Surrogate-model predictions

estimated r2SCAN gives Zn migration by the interstitial mechanism in Si3N4 (space group P63/m) (β-phase, charge +2) a migration barrier of 0.04 eV.

surrogate HSE06 predicts that the Be–Cu complex (Be_{Si}–Cu_{i}) in alpha-quartz SiO2 (space group P3_221, #154) has a binding energy (positive if they attract) (Fermi level at the valence band's top) of 1.44 eV.

estimated r2SCAN gives Br interstitial migration in bixbyite In2O3 (charge state +3) a migration barrier of 1.49 eV.

ML-predicted HSE06 predicts that the O–Mn complex (O_{N}–Mn_{i}) in sinoite (Si2N2O) has a binding energy (positive if they attract) (O_N(+1) + Mn_i(+2) → O_N–Mn_i(+3)) of -1.6 eV.

ML-predicted HSE06 predicts that the B–Li complex (B_{Si}–Li_{i}) in c-Si has a binding energy (positive if they attract) (B_Si(-1) + Li_i(+1) → B_Si–Li_i(0)) of 0.34 eV.

ML-predicted HSE06 predicts that the Cd–Ti complex (Cd_{Cu}–Ti_{Cu}) in cuprite (Cu2O) (remark: shallow levels aren't counted) has a transition level above valence band (+2/+1) of 1.04 eV.

ML-estimated r2SCAN predicts that Br migration by the interstitial mechanism in GaP (space group F-43m) (zinc-blende, charge -1) has a migration barrier of 0.92 eV.

ML-estimated HSE06 predicts that the Ge–W complex (Ge_{Ti}–W_{Ti}) in rutile TiO2 (space group P4_2/mnm, #136) (remark: shallow levels aren't counted) has a transition level above valence band (+2/+1) of 2.72 eV.

ML-HSE06 gives N on O's site next to Nb on Hf's site in HfO2 (space group Pca21) a binding energy (positive if they attract) (N_O(-1) + Nb_Hf(-1) → N_O–Nb_Hf(-2)) of -0.1 eV.

ML-r2SCAN gives migration of the Cl_{C}–V_{C} pair in 3C-SiC (charge state +1) a migration barrier of 4.42 eV.

ML-predicted HSE06 gives the Be–P complex (Be_{B}–P_{B}) in c-BN a binding energy (positive if they attract) (between neutral defects) of 5.15 eV.

ML-r2SCAN predicts that Cr interstitial migration in rutile SnO2 (charge state +1) has a migration barrier of 0.48 eV.